Estimated by a model fitted to DFT

Crystal & Theory & Remark & Result \\
\hline
AlInN$_2$(100) [wurtzite (11-20)] on top of K$_2$PtS$_2$(011) & ML-predicted r2SCAN+rVV10 & - & work per unit area to separate the interface into two free surfaces 0.65 J/m² \\
NiSi(111) on top of Hf$_3$Al$_3$C$_5$(0001) & ML-predicted r2SCAN+rVV10 & - & work per unit area to separate the interface into two free surfaces 3.63 J/m² \\
Au(110) on top of Nb$_2$O$_5$(100) & ML-predicted r2SCAN+rVV10 & this method failed a lab check: work of separation & work per unit area to separate the interface into two free surfaces 0.8 J/m² \\
MnS(100) on top of SrMg$_2$N$_2$(10-11) & ML-predicted r2SCAN+rVV10 & - & work per unit area to separate the interface into two free surfaces 1.02 J/m² \\
Mo$_3$Si(100) on top of MgCu$_2$(100) & ML-predicted r2SCAN+rVV10 & - & work per unit area to separate the interface into two free surfaces 3.8 J/m² \\
R3m NiS(11-20) on Pm-3m LuPd(100) & ML-predicted r2SCAN+rVV10 & - & work per unit area to separate the interface into two free surfaces 3.84 J/m² \\
I41md NbP(103) on Immm Nb3B4(101) & ML-predicted r2SCAN+rVV10 & - & work per unit area to separate the interface into two free surfaces 4.3 J/m² \\
MnIr(101) on top of TmOI(001) & ML-predicted r2SCAN+rVV10 & this method failed a lab check: work of separation & work per unit area to separate the interface into two free surfaces 0.71 J/m² \\
P-1 Fe3Al2Si3(001) on I4/mmm Th2N2Te(101) & ML-predicted r2SCAN+rVV10 & - & work per unit area to separate the interface into two free surfaces 2.29 J/m² \\
ThSe(100) on top of HfC(100) & ML-predicted r2SCAN+rVV10 & - & work per unit area to separate the interface into two free surfaces 1.3 J/m² \\
PaAs(100) on top of NiSb(10-11) & ML-predicted r2SCAN+rVV10 & - & work per unit area to separate the interface into two free surfaces 2.21 J/m² \\
C2/m Nb2Se(001) on P-421m AgYTe2(101) & ML-predicted r2SCAN+rVV10 & this method failed a lab check: work of separation & work per unit area to separate the interface into two free surfaces 0.72 J/m² \\
CrO$_2$(101) on top of Co$_2$MnAl(111) & ML-predicted r2SCAN+rVV10 & - & work per unit area to separate the interface into two free surfaces 3.55 J/m² \\
PtTe(0001) on top of Ca$_3$V$_2$O$_8$(100) & ML-predicted r2SCAN+rVV10 & this method failed a lab check: work of separation & work per unit area to separate the interface into two free surfaces 0.4 J/m² \\
Pmn21 WTe2(001) on Pm-3n Nb3Ge(111) & ML-predicted r2SCAN+rVV10 & - & work per unit area to separate the interface into two free surfaces 1.87 J/m² \\
PtSi(011) on top of Y$_2$C(10-14) & ML-predicted r2SCAN+rVV10 & - & work per unit area to separate the interface into two free surfaces 2.69 J/m² \\
P63/mmc Co(0001) on P-6m2 MoC(11-20) & ML-predicted r2SCAN+rVV10 & - & work per unit area to separate the interface into two free surfaces 4.18 J/m² \\
Fm-3m TaN(100) on Imma BaAg2(112) & ML-predicted r2SCAN+rVV10 & - & work per unit area to separate the interface into two free surfaces 1.1 J/m² \\
FeP$_2$(010) on top of trigonal SiO$_2$(10-10) & ML-predicted r2SCAN+rVV10 & - & work per unit area to separate the interface into two free surfaces 2.23 J/m² \\
Mo$_3$Ge(100) on top of Ca$_2$Ge(001) & ML-predicted r2SCAN+rVV10 & this method failed a lab check: work of separation & work per unit area to separate the interface into two free surfaces 2.18 J/m² \\
V$_2$B$_3$(111) on top of NbAu$_2$(10-10) & ML-predicted r2SCAN+rVV10 & - & work per unit area to separate the interface into two free surfaces 4.83 J/m² \\
Si$_2$N$_2$O(010) covered by Au(001) & ML-predicted r2SCAN+rVV10 & this method failed its lab check & reversible work per unit area to separate the interface into two free surfaces 1.34 J/m² \\
Pt$_2$B(0001) on top of Ti$_3$O(0001) & ML-predicted r2SCAN+rVV10 & - & work per unit area to separate the interface into two free surfaces 5.96 J/m² \\
Zr$_5$Al$_3$C(10-11) on top of Y$_4$C$_5$(010) & ML-predicted r2SCAN+rVV10 & - & work per unit area to separate the interface into two free surfaces 3.04 J/m² \\